Surrogate-model predictions for materials that may not exist (not calculations)

[ML-DFT (r2SCAN)] Sc6Au2OC (Fm-3m, cubic): absorptive part ε2 of the complex permittivity for 633 nm light = 14.3
[ML-DFT (r2SCAN)] W4Ni7Os (Pn-3): abs(P(EF)) = 4.4 %
[ML-DFT (r2SCAN)] Ti2Al3Cr6Ru (P4/nmm): mass per unit volume = 5.87 g cm⁻³
[ML-r²SCAN+rVV10] HgFe4Te4S (R3m, rhombohedral): width of the photon-energy range with hyperbolic dispersion = 0.000 eV